README: all listed values are machine-learned estimates of what the stated method would give and should not be cited as calculations or measurements. Some random noise has been added.

The ML-estimated DFT-r2SCAN result for the interfacial segregation energy (energy at the preferred interface site, taking the semiconductor interior as zero) of O at an interstitial site at an interface site in the VRh/germanium(111) stack (remark: an idealized interface) is about -1.14 eV.
With ML-estimated DFT-HSE06, the pair binding energy (neutral defects, positive = bound) for scandium-site silver complexed with scandium-site ruthenium in cubic Sc₂O₃ (Ia3̄) is 0.8 eV.
The ML-estimated DFT-HSE06 prediction for the binding energy Eb (positive if bound) for neutral defects of the Taᵢ–Li(Al) pair in zincblende AlAs (No. 216) is 2.6 eV.
Method: ML-estimated DFT-HSE06; property: complex binding energy (positive = bound) for neutral pair from neutral constituents; structure: Cd on Si's site next to Se on Si's site in zinc-blende SiGe (F-43m, an ordered alloy); value: 1.20 eV.
In this work, the relaxed separation work (lower of the values for leaving the impurity on the film or on the substrate) for the Al3Sc(111)/Al-terminated 211 MAX-structured Ta2AlC(0001) interface after the addition of F at 0.19 monolayer coverage (remark: not checked against measurements) at the ML-estimated DFT-r2SCAN level is 1.3 J/m².
At the ML-estimated DFT-HSE06 level, the binding energy (positive if they attract) (between neutral defects) for Nb at an interstitial site adjacent to Ru at an interstitial site in boron nitride (F-43m, No. 216) is 1.3 eV.
For ruthenium aluminide (110) bonded to Hf-terminated orthorhombic perovskite-structured strontium hafnate (101) with 9.0 atoms of O per square nanometre in between (remark: not checked against measurements), the ML-estimated DFT-r2SCAN relaxed work of separation is about 1.0 J/m².
In this work, the interface segregation energy (lowest-energy interface site minus semiconductor bulk site) for the Hf interstitial at the buried interface of Zr5Ge3-covered silicon(111) (remark: an idealized interface) at the ML-estimated DFT-r2SCAN level is -2.8 eV.
Note that the ML-estimated DFT-HSE06 Eb (isolated defects minus complex) for neutral defects for the Pd_{Si}–Y_{Si} complex in zinc-blende SiGe (compositionally ordered alloy) is 1.39 eV.
Our ML-estimated DFT-HSE06 estimate of the attachment energy (one extra neutral interstitial joining a neutral cluster, positive if bound) for interstitial Cr bound to the dopant-decorated vacancy SbV in diamond cubic silicon is 2.6 eV.
The ML-estimated DFT-r2SCAN number for the work of separation after relaxation of the copper(111)/Zr-terminated aluminium diboride-structured zirconium diboride (0001) interface after the addition of 1.6 atoms of S per square nanometre (remark: not checked against measurements) is about 2.73 J/m².
